Surrogate-model predictions

estimated r2SCAN+rVV10 run on rhombohedral Bi2GeTe4(0001) covered by hexagonal CdS(0001)A finished: W_sep = 0.26 J m⁻²